Approximate values from a learned model for known or invented materials (not simulated directly)

Formula, Method, Free energy of solute segregation to grain boundaries [eV]
Al alloyed with O (T = 400 K), ML-DFT-r2SCAN, -0.4